Ir2ZnGa (P4/mmm) | ML-r²SCAN | permittivity at 633 nm (ε2) 12.4
ZrV6Ge6 (P6/mmm) | ML-r²SCAN | permittivity at 633 nm (ε2) 19.0
Ti2IrSi (F-43m) | ML-r²SCAN | permittivity at 633 nm (ε2) 22.3
MgCo5Si2 (Immm) | ML-r²SCAN | permittivity at 633 nm (ε2) 19.9
ScZrZnAl (Pmmm) | ML-r²SCAN | permittivity at 633 nm (ε2) 21.2
Cu2Ag2Au5 (R-3m) | ML-r²SCAN | permittivity at 633 nm (ε2) 5.4
YTi2ZnPt4 (Pbam) | ML-r²SCAN | permittivity at 633 nm (ε2) 21.1
Mg18Zn3In4Ag15Pt4 (P3) | ML-r²SCAN | permittivity at 633 nm (ε2) 17.3
Ti8Al4CN3 (P-3m1) | ML-r²SCAN | permittivity at 633 nm (ε2) 17.4
HfCoZn11 (C2/m) | ML-r²SCAN | permittivity at 633 nm (ε2) 23.9
Ni5Pd (P-62m) | ML-r²SCAN | permittivity at 633 nm (ε2) 21.6
Y2In2Si5Pt3Rh4 (Cmm2) | ML-r²SCAN | permittivity at 633 nm (ε2) 16.2